Surrogate-model predictions

Ba3SnO(100) (Pm-3m) on top of InNbO4(110) (P2/c) was studied in ML-r2SCAN+rVV10 (remark: this method failed a lab check: work of separation), where its work of separation equals 2.47 J m-2.
W(100) (Im-3m) on top of ZnTe(110) (F-43m) was studied in ML-r2SCAN+rVV10 (remark: this method failed a lab check: work of separation), where its work of separation equals 2.3 J m-2.
PaN(111) (Fm-3m) on top of TmAu(110) (Pm-3m) was studied in ML-r2SCAN+rVV10, where its work of separation equals 2.71 J m-2.
P-4m2 CdZnTe2(112) [zincblende (110)] on P42/nmc ZrO2(100) was studied in ML-r2SCAN+rVV10, where its work of separation equals 0.55 J m-2.
Within ML-r2SCAN+rVV10, BaPbO3(100) (Imma) on top of Ca2Al2O5(010) (Ima2) is found to have a work of separation of 1.79 J m-2.
Within ML-r2SCAN+rVV10, La(0001) (P63/mmc) on top of V2B3(111) (Cmcm) is found to have a work of separation of 3.13 J m-2.
IrO2(110) (P42/mnm) on top of CoSn(0001) (P6/mmm) was studied in ML-r2SCAN+rVV10, where its work of separation equals 2.71 J m-2.
Within ML-r2SCAN+rVV10, Pd4S(110) (P-421c) on top of IrGe(011) (Pnma) is found to have a work of separation of 3.2 J m-2.
YGa2(0001) (P6/mmm) on top of Nb3Te(111) (Pm-3n) was studied in ML-r2SCAN+rVV10, where its work of separation equals 3.54 J m-2.
Within ML-r2SCAN+rVV10, Co2B(211) (I4/mcm) on top of Pt(110) (Fm-3m) is found to have a work of separation of 4.43 J m-2.
Bi4Se3(0001) (R-3m) on top of CoSi2(111) (Fm-3m) was studied in ML-r2SCAN+rVV10, where its work of separation equals 0.78 J m-2.
Pb(111) (Fm-3m) on top of Cu3Al(001) (Pmmn) was studied in ML-r2SCAN+rVV10, where its work of separation equals 1.72 J m-2.